Estimates for ideal, clean interfaces

## Cmcm CaAg(001) on R3m InSe(0001)
ML-r2SCAN+rVV10 results
remark: this method failed a lab check: work of separation
W$_{sep}$: 1 J/m²

## Fm-3m HfN(100) on Pnma Ca3SiO(100)
ML-r2SCAN+rVV10 results
remark: this method failed a lab check: work of separation
W$_{sep}$: 0.8 J/m²

## LaOBr (001) (P4/nmm) with a CoGe$_2$ (110) (Cmce) overlayer
ML-r2SCAN+rVV10 results
remark: this method failed a lab check: work of separation
W$_{sep}$: 0.4 J/m²

## Tm$_2$O$_2$S (0001) (P$\bar{3}$m1) with a ScSe (100) (Fm$\bar{3}$m) overlayer
ML-r2SCAN+rVV10 results
remark: this method failed a lab check: work of separation
W$_{sep}$: 1.5 J/m²

## Y$_2$Si$_2$O$_7$ (110) (C2/m) with a SiS$_2$ (100) (Ibam) overlayer
ML-r2SCAN+rVV10 results
W$_{sep}$: 0.2 J/m²

## R-3m Pt2Te3(0001) on R-3m PtTe(0001)
ML-r2SCAN+rVV10 results
W$_{sep}$: 0.6 J/m²

## P6/mmm LaGa2(0001) on Pmn21 Ag3AsS4(010)
ML-r2SCAN+rVV10 results
remark: this method failed a lab check: work of separation
W$_{sep}$: 3.1 J/m²

## BaF$_2$ (111) (Fm$\bar{3}$m) with a MnO$_2$ (101) (P4$_2$/mnm) overlayer
ML-r2SCAN+rVV10 results
W$_{sep}$: 1 J/m²